Rough figures, taken from calculations and perturbed at random

crystal  space group  case  functional  binding energy Eb (positive means attraction) for (Nb_Hf-Sc_Hf)[+] from Nb_Hf[+] + Sc_Hf[0] [eV]
monoclinic HfO2  P21/c  Nb on Hf's site next to Sc on Hf's site  approximate DFT-HSE06  -0.23